Crystal & Space group & Method & Result \\
\hline
K$_{4}$IF$_{7}$ & Cmcm & ML-HSE06 & high-frequency dielectric constant 2.07 \\
K3SmBr6 & R-3 & ML-r2SCAN and r2SCAN+rVV10 & high-frequency dielectric constant 2.70 \\
ZnPtV$_{2}$O$_{8}$ & Pnnm & ML-HSE06 & high-frequency dielectric constant 4.70 \\
PtPo$_{7}$O$_{16}$ & C2 & ML-r²SCAN & electronic part of the relative permittivity at the r²SCAN level 6.44 \\